Estimates, from a fitted model

For each compound: ML-estimated lattice parameter [Å]; ML-estimated Debye temperature θ_D [K]
Ba0.872Ca0.983Sr0.1029Zn0.0441C2O6 (space group No. 150): 8.00, 377
La3Co12.31B2.69 (lanthanum cobalt boride) (space group No. 191): 4.973, 356
Gd3Te(ClO2)3 (space group No. 176): 9.51, 313
Ce3InNiS7 (cerium indium nickel sulfide) (space group No. 173): 10.28, 267
KSrFe2F7 (space group Fd-3m): 8.57, 362
Mn8.6Cr0.4Se8 (space group Fm-3m): 6.144, 259
K5Cl9 (space group R-3c): 7.78, 180
BaNd2MgS5 (barium neodymium magnesium sulfide) (space group No. 140): 7.93, 290